These calculated values have been blurred a little, so none is exact

At the approximate HSE06 level, a nearest-neighbor La$_{\mathrm{Al}}$–Y$_{\mathrm{Al}}$ pair in alpha-aluminum oxide shows a transition level above valence band (+1/0) of 1.11 eV.